These calculated values have been blurred a little, so none is exact.

With the approximate r²SCAN with HSE06 band edges functional, the hole barrier for crystalline Hf on amorphous HfSiO4 with 2 O/nm² between them (remark: a learned potential made the glass; doubtful) works out to about 5.1 eV.
For F on O's site next to Sc on Mg's site in MgO (Fm-3m), the binding energy (positive if they attract) (between neutral defects) at the approximate HSE06 level of theory is about 0.30 eV.
For the energy relative to the main interface site (in place of Si, in the second atomic layer of Si) of N in place of Ge or Si at the interface of Ge on Si(001) (1.69×10¹⁴ per cm²) (remark: another sort of site lies lower), approximate r2SCAN yields about 0.0 eV.
Evaluating the transition level above valence band (0/-1) for a F–H defect pair (F$_\text{O}$–H$_\text{i}$) in C-type Y$_2$O$_3$ with approximate PBE0 gives 5.6 eV.
Density functional theory with approximate HSE06 puts the binding energy (positive if they attract) (Ga_Ge(-1) + N_Ge(-1) → Ga_Ge–N_Ge(-2)) for a Ga–N defect pair (Ga$_\text{Ge}$–N$_\text{Ge}$) in diamond-cubic Ge (Fd-3m) at 0.16 eV.
The table lists the approximate r²SCAN (VASP, relaxed) shift of the electron barrier for the B-on-Ge defect in atomic layer 4 (site 3, next to 3 Ge and 1 Si atoms) of the Si$_{0.5}$Ge$_{0.5}$/amorphous Ti$_{0.50}$(Si,Ge)0.50 junction, sample 3 as 0.60 eV.
As for Zr hopping between interstitial positions in polar orthorhombic HfO$_2$ (+4 charge state) (remark: r2SCAN's barrier changed by +0.48 eV from the smaller supercell to the larger, so it may not be converged in the cell's size), the upper bound on the migration barrier (in all three dimensions) with approximate r2SCAN comes out at 2.63 eV.
